Surrogate-model predictions (not calculations)

Formula & Symmetry & Functional & Result \\
\hline
tetragonal Ru5KAs & P4/mmm & ML-r2SCAN & reflectivity for light of wavelength 633 nm 61 % \\
TaSb2PtC8Se2S2 & Pbcm & ML-r2SCAN & rms band velocity at the Fermi level 4.9 ×10⁵ m/s \\
cubic YPdP & F-43m & ML-r2SCAN & maximum longitudinal piezoelectric coefficient d33* 7 pC/N \\
orthorhombic Au3Co & Imma & ML-r2SCAN & imaginary part of the interband dielectric function at 1.5 eV 29 \\